# Values estimated by a neural network for known or invented materials (not first-principles results)

[ML-r2SCAN+rVV10] amorphous Si0.56Na0.22Al0.22Ox (remark: a learned potential made the glass): formation energy = -2.94 eV atom⁻¹
[ML-r2SCAN+rVV10] amorphous La37Hf33Sr30 oxide (remark: a learned potential made the glass): formation energy = -3.59 eV atom⁻¹
[ML-r2SCAN+rVV10] amorphous Al0.73B0.2Ti0.07Ox (remark: a learned potential made the glass): formation energy = -3.08 eV atom⁻¹
[ML-r2SCAN+rVV10] amorphous As9Ga4Se87 (remark: a learned potential made the glass): formation energy = 0.01 eV atom⁻¹
[ML-r2SCAN+rVV10] amorphous silicon-carbon (28 at.% Si and 72 at.% C, 2.154 g/cm3) (remark: a learned potential made the glass): formation energy = 0.55 eV atom⁻¹
[ML-r2SCAN+rVV10] amorphous As17Zn22Te61 (remark: a learned potential made the glass): formation energy = -0.09 eV atom⁻¹
[ML-r2SCAN+rVV10] amorphous Ta–N–O (9 at.% Ta, 26 at.% N and 65 at.% O, 2.812 g/cm3) (remark: a learned potential made the glass): formation energy = -1.04 eV atom⁻¹
[ML-r2SCAN+rVV10] amorphous Nb–Ge–S (17 at.% Nb, 4 at.% Ge and 79 at.% S) (remark: a learned potential made the glass): formation energy = -0.35 eV atom⁻¹
[ML-r2SCAN+rVV10] amorphous Si-Y-B-Al-O-N (cation ratio Si:Y:B:Al = 43:32:19:6, N/(N+O) = 0.25) (remark: a learned potential made the glass): formation energy = -2.71 eV atom⁻¹
[ML-r2SCAN] amorphous Fe–W–P (58 at.% Fe, 14 at.% W and 28 at.% P) (remark: a learned potential made the glass): formation energy = -0.09 eV atom⁻¹
[ML-r2SCAN] amorphous Fe–Ni–B–P (52 at.% Fe, 8 at.% Ni, 31 at.% B and 9 at.% P) (remark: a learned potential made the glass): formation energy = -0.07 eV atom⁻¹
[ML-r2SCAN+rVV10] amorphous Ti0.4Nb0.24Ge0.22Si0.14Ox (remark: a learned potential made the glass): formation energy = -2.78 eV atom⁻¹
[ML-r2SCAN+rVV10] amorphous Si-Y-Al-B-O-N (cation ratio Si:Y:Al:B = 35:30:28:7, N/(N+O) = 0.49) (remark: a learned potential made the glass): formation energy = -2.33 eV atom⁻¹
[ML-r2SCAN+rVV10] amorphous Al0.56Si0.25Ti0.19Ox (remark: a learned potential made the glass): formation energy = -3.15 eV atom⁻¹
[ML-r2SCAN+rVV10] amorphous As34Sb6Se60 (remark: a learned potential made the glass): formation energy = -0.05 eV atom⁻¹
[ML-r2SCAN+rVV10] amorphous Si81Ir19 oxide (remark: a learned potential made the glass): formation energy = -2.72 eV atom⁻¹
[ML-r2SCAN+rVV10] amorphous Si-B-O-N (cation ratio Si:B = 68:32, N/(N+O) = 0.63) (remark: a learned potential made the glass): formation energy = -1.59 eV atom⁻¹
[ML-r2SCAN+rVV10] amorphous Al70Si17Zn7Sr6 oxide (remark: a learned potential made the glass): formation energy = -3.09 eV atom⁻¹
[ML-r2SCAN+rVV10] amorphous Ga–Sn–Te (26 at.% Ga, 10 at.% Sn and 64 at.% Te) (remark: a learned potential made the glass): formation energy = -0.19 eV atom⁻¹
[ML-r2SCAN] amorphous W–Al–Si (63 at.% W, 6 at.% Al and 31 at.% Si) (remark: a learned potential made the glass): formation energy = 0.13 eV atom⁻¹
[ML-r2SCAN+rVV10] amorphous As–Te–S (12 at.% As, 79 at.% Te and 9 at.% S) (remark: a learned potential made the glass): formation energy = 0.12 eV atom⁻¹
[ML-r2SCAN+rVV10] amorphous Si29Ge21Se50 (remark: a learned potential made the glass): formation energy = -0.20 eV atom⁻¹
[ML-r2SCAN] amorphous W84Si16 (remark: a learned potential made the glass): formation energy = 0.28 eV atom⁻¹
[ML-r2SCAN+rVV10] amorphous Si0.59Na0.18Al0.17B0.06Ox (remark: a learned potential made the glass): formation energy = -2.92 eV atom⁻¹
[ML-r2SCAN+rVV10] amorphous Hf-Al-Sc-O-N (cation ratio Hf:Al:Sc = 81:13:6, N/(N+O) = 0.46) (remark: a learned potential made the glass): formation energy = -2.73 eV atom⁻¹
[ML-r2SCAN+rVV10] amorphous Y0.74Al0.18Hf0.08Ox (remark: a learned potential made the glass): formation energy = -3.73 eV atom⁻¹
[ML-r2SCAN+rVV10] amorphous BCaOx (B:Ca = 77:23) (remark: a learned potential made the glass): formation energy = -2.77 eV atom⁻¹
[ML-r2SCAN] amorphous Co47Ga21Hf16P16 (remark: a learned potential made the glass): formation energy = -0.35 eV atom⁻¹
[ML-r2SCAN+rVV10] amorphous Cu66Si24Zn10 oxide (remark: a learned potential made the glass): formation energy = -1.78 eV atom⁻¹
[ML-r2SCAN] amorphous Ti–Ir–Al–B (34 at.% Ti, 16 at.% Ir, 9 at.% Al and 41 at.% B) (remark: a learned potential made the glass): formation energy = -0.55 eV atom⁻¹
[ML-r2SCAN+rVV10] amorphous Ba0.43Si0.31Zr0.26Ox (remark: a learned potential made the glass): formation energy = -3.34 eV atom⁻¹
[ML-r2SCAN+rVV10] amorphous Zr-B-O-N (cation ratio Zr:B = 70:30, N/(N+O) = 0.2) (remark: a learned potential made the glass): formation energy = -2.93 eV atom⁻¹